Q: What does ML-r2SCAN+rVV10 give for melt-quenched amorphous Ta17.7Nb8.4Ti2.9O71 (remark: a learned potential made the glass)?
A: The formation energy per atom (E_form) is -3.0 eV atom⁻¹.

Q: What does ML-r2SCAN+rVV10 give for amorphous Al42Si39Ti10Ta9 oxynitride with 35% N (remark: a learned potential made the glass)?
A: The formation energy per atom (E_form) is -2.4 eV atom⁻¹.

Task: estimate the ML-r2SCAN+rVV10 result for melt-quenched amorphous Ti20Sr16.5Y2.8O60.7 (remark: a learned potential made the glass).
Answer: formation energy per atom (E_form) -3.4 eV atom⁻¹

Q: What does ML-r2SCAN+rVV10 give for melt-quenched amorphous SiB0.355C0.161N0.097 (2.236 g/cm3) (remark: a learned potential made the glass)?
A: The formation energy per atom (E_form) is 0.2 eV atom⁻¹.